Compound & Space group & System & Theory & Remark & Result \\
\hline
rhombohedral La$_2$CaPtO$_6$ & R$\bar{3}$, No. 148 & - & ML-DFT-r2SCAN & - & electron effective mass 2.17 electron masses \\
tetragonal YBeAsO & P4/nmm, No. 129 & - & ML-r2SCAN and HSE06 & - & electronic permittivity 7.73 \\
monoclinic AlTa$_3$N$_6$ & P2$_1$/c, No. 14 & - & ML-DFT-HSE06 & - & predicted band gap 1.83 eV \\
tetragonal NbFeIr$_2$ & P4/mmm, No. 123 & - & ML-DFT-r2SCAN & - & shear modulus 135 GPa \\
Fe(110) coating on TiO2-ended BaTiO$_3$(001) (cubic perovskite structure) & - & - & ML-r2SCAN+rVV10 with HSE06 band edges & - & electron barrier 0.04 eV \\
HfSiS contact to 1L-ZrS$_2$ & - & - & ML-r2SCAN+rVV10 with HSE06 band edges & this method failed a lab check & electron barrier 0.26 eV \\
amorphous As31Te54Se15 & - & - & an ML model of a learned potential & - & density 5.25 g/cm³ \\
glassy GaSiBON (26.2 at.% Ga, 13.7 at.% Si, 3 at.% B, 28.5 at.% O and 28.5 at.% N) & - & - & ML-DFT-r2SCAN & a learned potential made the glass & static dielectric constant 10.2 \\
Sb(01$\bar{1}$2) contact to 1L-PdS$_2$ & - & - & ML-r2SCAN+rVV10 & - & unrelaxed work of separation 0.36 J/m² \\
orthorhombic La$_3$Mg$_2$Zn$_9$ & Imm2, No. 44 & - & ML-DFT-r2SCAN & - & formation energy -0.31 eV per atom \\
rhombohedral FeNiB$_2$ & R3m, No. 160 & - & ML-DFT-r2SCAN & - & plasma frequency 3.25 eV \\
TaP(001)/SiS$_2$(010) Schottky contact & - & - & ML-r2SCAN+rVV10 with HSE06 band edges & this method failed a lab check & electron barrier 2.16 eV \\
hexagonal YSbS$_3$ & P$\bar{6}$2m, No. 189 & - & ML-DFT-HSE06 & - & electronic permittivity 7.63 \\
monoclinic Cu$_3$PtPb$_2$Cl$_{12}$ & Pc, No. 7 & - & ML-r2SCAN+rVV10 & - & hole mass 7.7 m_e \\
monoclinic chromium oxybromide & C2/m, No. 12 & - & ML-DFT-r2SCAN & without LO-TO splitting & highest zone-center phonon 603 cm⁻¹ \\
orthorhombic CNS$_2$F$_5$ & Fdd2, No. 43 & (331) slab & ML-DFT-r2SCAN & - & ionization energy 7.89 eV \\
glassy TeTiScON (30.1 at.% Te, 3.5 at.% Ti, 1 at.% Sc, 58.9 at.% O and 6.5 at.% N) & - & - & an ML model of a learned potential & - & density 4.64 g/cm³ \\
tetragonal Ca$_6$ZrSc$_2$Nb$_3$N$_{12}$ & P$\bar{4}$2m, No. 111 & - & ML-DFT-r2SCAN & - & plasma frequency 2.32 eV \\
Bi(0001) on Sr-ended SrZrO3(101) (orthorhombic perovskite structure) & - & - & ML-r2SCAN+rVV10 with HSE06 band edges & - & electron barrier 2.92 eV \\
hexagonal Y$_2$PtAs$_2$ & P6$_3$/mmc, No. 194 & - & ML-DFT-r2SCAN & - & plasma frequency 2.36 eV \\
cubic MgSr$_7$S$_8$ & F$\bar{4}$3m, No. 216 & - & ML-HSE06 with spin-orbit coupling where it matters, averaged at 300 K & - & mean hole mass in HSE06 1.31 mₑ \\
orthorhombic SrSc$_2$Se$_4$ & Cmcm, No. 63 & - & ML-r2SCAN and r2SCAN+rVV10 & - & static dielectric constant 21.4 \\
orthorhombic LaCoAg & Pnma, No. 62 & neutral La vacancy, La-rich & ML-DFT-r2SCAN & - & formation energy 2.40 eV \\
hexagonal MgScZn$_2$N$_3$ & P6$_3$/mcm, No. 193 & Sc on the Zn site & ML-DD-RSH-CAM & further charges may be stable & transition level above valence band (+1/0) 2.28 eV \\
tetragonal U$_2$Pt$_2$Ce & P4/mbm, No. 127 & neutral U vacancy, U-rich & ML-DFT-r2SCAN & - & formation energy 2.06 eV \\
glassy Sc-Te-O (cation ratio Sc:Te = 86:14) & - & - & ML-r2SCAN+rVV10 & a learned potential made the glass & formation energy -3.35 eV/atom \\
rhombohedral Cs$_6$CdTl$_6$Sn$_6$ & R$\bar{3}$, No. 148 & - & ML-DFT-r2SCAN & - & bulk modulus 13.0 GPa \\
cubic HgBe$_3$S$_4$ & P$\bar{4}$3m, No. 215 & Be vacancy & ML-DFT-HSE06 & further charges may be stable & transition level above valence band (0/-1) 0.89 eV \\
orthorhombic Ni$_6$Cu$_5$Ge & Immm, No. 71 & - & ML-DFT-r2SCAN & - & formation energy -0.04 eV per atom \\
amorphous Si78Al15Ti7 oxide & - & - & ML-r2SCAN with HSE06's shift & a learned potential made the glass; this method failed a lab check & predicted Tauc gap 4.78 eV \\
YPtRh & Pnma & (101) surface & an ML model of the study of adsorption in HSE06 (starting from r2SCAN's structures) & - & adsorption energy of CO by HSE06 -2.45 eV \\
monoclinic Cs$_2$TeNpS$_4$ & Pm, No. 6 & - & ML-DFT-HSE06 & - & predicted band gap 1.26 eV \\